According to ML-r²SCAN, the (1 0 $\bar{2}$) face of La$_{2}$SrRuO$_{6}$ (P2$_{1}$/c, #14) (from the bulk band edges) has an IP of 2.8 eV.
According to ML-r²SCAN, Eu2Mg(BO3)2 (C2/m) has a modulus of rigidity (G) of 57 GPa.
At the ML-r²SCAN level, amorphous silicon tantalum aluminum oxide (Si$_{0.71}$Ta$_{0.24}$Al$_{0.05}$O$_{2.095}$) (remark: a learned potential made the glass) shows an estimated E$_{g}$ including tail states of 4.0 eV.
According to ML-r²SCAN, the Ni_Ca + Ca_Ni antisite pair in CaNiGe (P4/nmm, #129) (charge: 0) has a formation energy of a close antisite pair of 3.5 eV.